Machine-learning estimates, not calculations

Compound; Space group; System; Method; Remark; Result
baddeleyite (ZrO2); -; Ba substituting for Zr next to Hf substituting for Zr; ML-predicted HSE06; shallow levels aren't counted; (+1/0) level measured from the valence band maximum 0.66 eV
HfZrO4; Pc; Ga_Hf-Mn_i pair, an ordered alloy; estimated HSE06; shallow levels aren't counted; thermodynamic -2/-4 level above the valence band 5.42 eV
beta-Si3N4; -; Be_i-Be_i complex; ML-estimated HSE06; shallow levels aren't counted; ε(+2/0) above the valence band maximum 3.34 eV
monoclinic HfO2; -; Al on Hf's site next to interstitial Cu; surrogate HSE06; shallow levels aren't counted; location of ε(+1/0) above the valence band edge 2.87 eV
wurtzite ZnO; P63mc; Zn-on-O substitution and one La atom in place of a host Zn atom on neighbouring sites; surrogate HSE06; shallow levels aren't counted; energy of the +3/+2 transition above the valence band top 1.32 eV
α-Al2O3; -; nearest-neighbour pair of C occupying one Al site and Te on the O sublattice; ML-HSE06; shallow levels aren't counted; ε(0/-1) referenced to the valence band edge 5.04 eV
α-quartz SiO2; -; nearest-neighbour configuration of the Si vacancy and an interstitial Cu atom; ML-predicted HSE06; shallow levels aren't counted; transition level above valence band (+1/0) 2.57 eV
bulk 2H-MoS2; -; substitutional Al on the Mo site with a single Ti atom replacing Mo as its nearest neighbour; estimated HSE06; shallow levels aren't counted; ε(-1/-2) referenced to the valence band edge 0.42 eV
β-Ga2O3; C2/m; La at a site normally held by Ga directly beside the Cl_i defect; ML-HSE06; shallow levels aren't counted; thermodynamic +1/0 level above the valence band 2.72 eV
silicon; -; interstitial Cl next to interstitial Li; surrogate HSE06; shallow levels aren't counted; ε(+1/0) referenced to the valence band edge 0.82 eV
tetragonal SrTiO3; -; complex of Sn substituting for Ti and a Cu atom at an interstitial site; estimated HSE06; shallow levels aren't counted; transition level for +3/+2 relative to the VBM 0.41 eV
wurtzite AlN; -; nearest-neighbour configuration of the Al vacancy and Li substituting for Al; ML-estimated HSE06; shallow levels aren't counted; transition level above valence band (-3/-4) 3.18 eV